Estimates for ideal, clean interfaces

| Crystal | Functional | Remark | Result |
|---|---|---|---|
| cubic Lu$_2$Ti$_2$O$_7$(110)/cubic Rb$_2$PbCl$_6$(110) junction | ML-predicted r2SCAN+rVV10 | - | work of interfacial separation 0.5 J m⁻² |
| Cmcm TiSi2(010) on Pnma Ca2SiO4(100) | ML-predicted r2SCAN+rVV10 | this method failed a lab check: work of separation | work of interfacial separation 0.8 J m⁻² |
| aluminium diboride-type MgB$_2$(10$\bar{1}$1)–Sc(0001) interface | ML-predicted r2SCAN+rVV10 | this method has passed no lab check, and failed one on pairs that react | work of separation (WoS) 3.6 J m⁻² |
| tetragonal CuInSe$_2$(101)/tetragonal AgAlSe$_2$(101) junction | ML-predicted r2SCAN+rVV10 | - | work of interfacial separation 0.8 J m⁻² |